Within ML-DFT (r2SCAN), monoclinic SiCu2Au2 (C2/m, #12) is found to have an estimated band gap of 0.00 eV. Within ML-r2SCAN+U, tetragonal Ca3SrNiO5 (P4/nmm, #129) is found to have an estimated band gap of 2.57 eV. The (110) surface of NbO2 (P21/c) was studied in ML-DFT (r2SCAN), where its VBM depth below vacuum equals 4.38 eV. Within ML-DFT (r2SCAN), the gallium–titanium anti-site defect pair in tetragonal TiGa2 (I4/mmm, #139) (charge: 0) is found to have a close anti-site pair energy of 2.12 eV.